Neural-network predictions for materials that may not exist (not first-principles results).

We ran ML-r2SCAN on hexagonal KAl₁₁O₁₇ (#194) and found that its estimated E_gap is 5.46 eV.
When orthorhombic RbSnGeSiP₃ (#36) is calculated with ML-r2SCAN+rVV10, the compression modulus is 29.6 GPa.